Estimates from a network trained on simulations for real and hypothetical materials.

Within an ML model of the study of adsorption in HSE06 (starting from r2SCAN's structures), the (001) surface plane of Ca3ScSe4 (P-1) is found to have an adsorption energy E_ads of H at the HSE06 level of 0.0 eV.

The (01-12) surface plane of Cu2SiZn (R3m) was studied in ML-RPBE, where its DFT-RPBE adsorption energy E_ads of S equals -0.8 eV.

Within ML-RPBE, the (100) surface of PdMg (Pnma) is found to have a DFT-RPBE adsorption energy E_ads of Cl of -1.6 eV.

The (100) surface plane of AmO6SbSr2 (P21/c) was studied in ML-r2SCAN, where its H2O adsorption energy (r2SCAN) equals -1.1 eV.